Estimates, from a fitted model

Columns: ML-estimated band gap [electron-volts]; ML-estimated volume per atom [Å³]; ML-estimated Debye θ [K]; ML-estimated highest Γ-point phonon frequency [cm-1]; ML-estimated formation enthalpy [eV per atom]
YZn$_{3}$P$_{3}$ is 0.81 19.5 378 343 -0.76
CsNbSO6 is 3.67 16.6 294 1263 -2.23
NaK$_{2}$NbS$_{4}$ is 3.04 28 207 454 -1.35
LiCdAsSe$_{4}$ is 1.92 25 190 342 -0.53
Li$_{0.15}$Na$_{0.85}$AsSe$_{2}$ is 1.71 25 188 308 -0.61
BaCu$_{2}$GeS$_{3.68}$Te$_{0.32}$ is 2.33 22 287 402 -0.94
ZnSc$_{2}$Se$_{3.9}$Te$_{0.1}$ is 1.31 24 265 289 -1.59
Cr$_{6}$H$_{6}$IO$_{6}$ is 1.91 11.0 361 1977 -1.24
NdCd2O5 (Pbam) is 2.80 13.7 340 675 -1.82
K$_{2}$ZrF$_{2}$S$_{0.08}$Se$_{1.92}$O$_{6}$ is 4.78 16.3 287 897 -2.24
Eu$_{2}$MnGe$_{2}$S$_{5.64}$Se$_{0.36}$O is 2.35 23 250 593 -1.46
Sr$_{2}$Ni$_{0.13}$Zn$_{0.87}$TeO$_{6}$ is 4.10 12.5 390 764 -2.34
K0.0022Cu0.2128Fe0.762O is 1.40 10.6 450 612 -1.43
Sb$_{2}$Te$_{1.19}$Se$_{1.81}$ is 0.38 29 181 184 -0.22
Bi$_{0.94}$Ce$_{0.06}$ClO is 3.08 19.0 205 509 -1.47
Na$_{2}$Ga$_{3}$KSe$_{6}$ is 2.73 26 197 285 -1.05